Learned estimates of DFT results for materials that may not exist (not calculations)

[ML-r²SCAN+rVV10] stannite Cu2CdSnTe4(101) on a cubic PbS(100) substrate (remark: this method failed a lab check): work of interfacial separation = 0.45 J/m^2
[an ML model of a dielectric-dependent hybrid + SOC] PbSn0.5Ti0.5O3/SrHfO3 on NaTa0.5Sb0.5O3(001) (remark: this method failed a lab check): E_v(PbSn0.5Ti0.5O3) - E_v(SrHfO3) = 1.22 eV